Machine-learning estimates, not calculations

## cubic ScSb(100)/rhombohedral KLaTe₂(101̄4)
ML-predicted r2SCAN+rVV10 results
remark: this method failed a lab check: work of separation
ideal work of separation: 0.51 J m⁻²

## fcc Co(100)/hcp Tl(0001)
ML-predicted r2SCAN+rVV10 results
ideal work of separation: 2.12 J m⁻²

## L21 Co₂FeAl(100)/AlB2-type YbSi₂(112̄1)
ML-predicted r2SCAN+rVV10 results
ideal work of separation: 4.28 J m⁻²

## trigonal Ti₃O(101̄0)/C15 NdMg₂(111)
ML-predicted r2SCAN+rVV10 results
ideal work of separation: 2.48 J m⁻²

## rhombohedral NaInSe₂(101̄4)/orthorhombic SrHfO₃(010)
ML-predicted r2SCAN+rVV10 results
ideal work of separation: 1.12 J m⁻²

## P-62m TaN(10-10) on R32 Ni3Se2(01-12)
ML-predicted r2SCAN+rVV10 results
ideal work of separation: 2.43 J m⁻²

## CsCl-type NdCd(110)/hexagonal Zr(101̄0)
ML-predicted r2SCAN+rVV10 results
ideal work of separation: 2.56 J m⁻²

## C15 YRh₂(111)/rhombohedral B₆As(0001)
ML-predicted r2SCAN+rVV10 results
remark: this method failed a lab check: work of separation
ideal work of separation: 3.62 J m⁻²

## ZrSi2-type HfGe₂(001)/hexagonal NbSe₂(0001)
ML-predicted r2SCAN+rVV10 results
ideal work of separation: 0.93 J m⁻²

## tetragonal YSi₂(001)/rhombohedral KErS₂(0001)
ML-predicted r2SCAN+rVV10 results
remark: this method failed a lab check: work of separation
ideal work of separation: 0.32 J m⁻²

## VSi-terminated V₃Si(001)/Pb(111) interface
ML-predicted r2SCAN+rVV10 results
remark: this method has passed no lab check, and failed one on pairs that react
ideal work of separation: 2.09 J m⁻²

## tetragonal VNi₃(001)/rhombohedral PdCoO₂(0001)
ML-predicted r2SCAN+rVV10 results
ideal work of separation: 6.11 J m⁻²

## trigonal Ti₃O(101̄0)/α-V₃S(101)
ML-predicted r2SCAN+rVV10 results
ideal work of separation: 3.87 J m⁻²

## face-centered cubic Ag(111)/L10 MnPt(001)
ML-predicted r2SCAN+rVV10 results
ideal work of separation: 2.71 J m⁻²

## D022 NbGa₃(001)/β-W(100)
ML-predicted r2SCAN+rVV10 results
ideal work of separation: 4.66 J m⁻²

## TiSi-terminated Ti₅Si₃(101̄1)/Fe(110) interface
ML-predicted r2SCAN+rVV10 results
remark: this method has passed no lab check, and failed one on pairs that react
ideal work of separation: 3.69 J m⁻²

## tetragonal Pd₄S(110)/hexagonal NbN(101̄2)
ML-predicted r2SCAN+rVV10 results
ideal work of separation: 3.98 J m⁻²

## orthorhombic CaTi₂O₄(010)/zircon-type GdVO₄(110)
ML-predicted r2SCAN+rVV10 results
remark: this method failed a lab check: work of separation
ideal work of separation: 1.95 J m⁻²

## Fd-3m MgCu2(100) on Cmmm CdUO4(010)
ML-predicted r2SCAN+rVV10 results
remark: this method failed a lab check: work of separation
ideal work of separation: 1.73 J m⁻²

## tetragonal K₂PtCl₄(001)/cubic RbBr(100)
ML-predicted r2SCAN+rVV10 results
ideal work of separation: 0.21 J m⁻²

## R-3c Al2O3(11-23) on Pna21 CdP2(100)
ML-predicted r2SCAN+rVV10 results
ideal work of separation: 0.8 J m⁻²

## α-W(110)/hexagonal Pd₂Si(0001)
ML-predicted r2SCAN+rVV10 results
ideal work of separation: 4.11 J m⁻²

## cubic LaSb(100)/antiperovskite Ti₃InN(100)
ML-predicted r2SCAN+rVV10 results
ideal work of separation: 1.48 J m⁻²

## fcc Au(100)/rhombohedral LiPb(112̄0)
ML-predicted r2SCAN+rVV10 results
ideal work of separation: 1.99 J m⁻²

## P-6m2 TaN(11-20) on C2/m NbAs2(10-1)
ML-predicted r2SCAN+rVV10 results
ideal work of separation: 2.14 J m⁻²

## β′-TaRu(110)/tetragonal Ir₃Si(110)
ML-predicted r2SCAN+rVV10 results
ideal work of separation: 6.65 J m⁻²

## fcc Pt(111)/cubic TaIr₃(110)
ML-predicted r2SCAN+rVV10 results
ideal work of separation: 5 J m⁻²

## Cmcm CaSO4(010) on P3221 SiO2(01-11)
ML-predicted r2SCAN+rVV10 results
ideal work of separation: 0.77 J m⁻²

## Pm-3m SrMg(100) on Cmcm LaRh(010)
ML-predicted r2SCAN+rVV10 results
ideal work of separation: 1.18 J m⁻²

## I-42d MgSiAs2(100) on R-3 CaSnF6(01-12)
ML-predicted r2SCAN+rVV10 results
ideal work of separation: 0.78 J m⁻²

## cubic YPd₃(100)/cubic ScPtSb(100)
ML-predicted r2SCAN+rVV10 results
remark: this method failed a lab check: work of separation
ideal work of separation: 2.66 J m⁻²

## P63/mmc Tl(0001) on Immm CsS(010)
ML-predicted r2SCAN+rVV10 results
remark: this method failed a lab check: work of separation
ideal work of separation: 0.36 J m⁻²